# Estimates from a network trained on simulations for real and hypothetical materials (not calculations)

compound  symmetry  case  theory  remark  result
orthorhombic BrCl19In5Rb3Sn3  Pma2  -  ML-r2SCAN+rVV10  -  effective mass (holes) 1.6 m₀
orthorhombic HfLu2S6Sn  Fdd2  -  ML-r2SCAN+rVV10  -  average lattice thermal conductivity κL at 300 K without isotope scattering (Boltzmann transport equation, r2SCAN) 1.6 W/(m K)
a-Hf31.7Si5.6O38.9N23.8  -  -  ML-r2SCAN with HSE06's shift  a learned potential made the glass; this method failed a lab check  estimated band gap energy by the Tauc method 3.6 eV
amorphous germanium-tellurium-selenium (19 at.% Ge, 70 at.% Te and 11 at.% Se)  -  -  ML-r2SCAN with HSE06's shift  a learned potential made the glass; this method failed a lab check  estimated band gap energy by the Tauc method 0.7 eV
cubic AsCo5O8  F-43m  -  ML-HSE06  -  high-frequency dielectric constant 5.3
(310) monoclinic Ba2Ge2La2O9 surface  C2/c  -  ML-r2SCAN  -  surface energy γ 0.9 J/m2
PtGe(001) on a NaBr(100) substrate  -  -  ML-r2SCAN+rVV10 with HSE06 band edges  this method failed a lab check  Ec − EF at the interface 2.5 eV
ScCoGe  P4/nmm  (001) surface  ML-r2SCAN+rVV10  -  surface energy γ 1.1 J/m2